Compound & Symmetry & System & Theory & Remark & Result \\
\hline
Ce2YbS4 & Pnma & - & ML-r2SCAN meta-GGA & - & E$_f$ -2.38 eV atom⁻¹ \\
Gd$_3$YAl$_2$O$_8$ & P1, No. 1 & - & ML-r2SCAN meta-GGA & - & E$_f$ -3.47 eV atom⁻¹ \\
Sr3AlWN5 & Cmcm & Al migration by the vacancy mechanism, charge: 3, path: the easiest & ML-r2SCAN on a learned potential's paths & - & migration barrier 2.72 eV \\
SrCoO$_2$(O$_2$) & P$\bar{1}$, No. 2 & - & ML-r2SCAN meta-GGA & - & effective mass of holes 6.9 m₀ \\
LaAgMo$_2$O$_8$ & P$\bar{3}$m1, No. 164 & - & ML-r2SCAN meta-GGA & - & E$_f$ -2.28 eV atom⁻¹ \\
RbLaW$_2$O$_8$ & I4$_1$md, No. 109 & absolute temperature 300 K & ML-r2SCAN meta-GGA & - & lattice thermal conductivity without isotope scattering 1.62 W/m·K \\
Pd4Ga3 & Pmna & - & ML-r2SCAN meta-GGA & - & E$_f$ -0.62 eV atom⁻¹ \\
BaMn$_2$Ru$_4$S$_{11}$ & C2/c, No. 15 & - & ML-HSE06 hybrid DFT & - & predicted energy gap 0.49 eV \\
Ta(110) bonded to Pb-terminated PbTiO$_3$(100) & - & - & ML-r2SCAN+rVV10 with HSE06 band edges & - & n-type Schottky barrier height 0.49 eV \\
amorphous Si47La33Y20 oxide & - & - & ML-HSE06 hybrid DFT & a learned potential made the glass & predicted electronic gap counting tail states 5.70 eV \\
Ca$_2$Ni$_{16}$Ga & R3m, No. 160 & (11$\bar{2}$0) surface plane & an ML model of the study of adsorption in HSE06 (starting from r2SCAN's structures) & - & E$_{ad}$ of H using HSE06 -0.91 eV \\
Al(111) bonded to NbB(111) & - & - & ML-r2SCAN+rVV10 & this method failed a lab check & work of interfacial separation per unit area 3.25 J m⁻² \\